Task: estimate the ML model of a dielectric-dependent hybrid + spin-orbit coupling result for the lanthanum yttrium oxide–Pb₀.₅Ca₀.₅ZrO₃ heterointerface on a (001) PrScO₃ substrate (remark: this method failed a lab check).
Answer: ΔE_v (first layer relative to the second layer) -1.02 eV

Q: What does ML-RPBE give for the (101̄1) surface of intermetallic LaPd₆Ga₄ (space group P6̄m2)?
A: The RPBE adsorption energy of CH₃ is 0.73 eV.

Q: What does ML-r2SCAN give for LaIn on amorphous HfO2 (remark: a learned potential made the glass; this method failed a lab check)?
A: The Φ_m,eff is 3.30 eV.

Q: What does ML-r2SCAN give for Co in dilute solid solution in omega-phase titanium?
A: The solution enthalpy referenced to the pure solute element is 0.57 eV.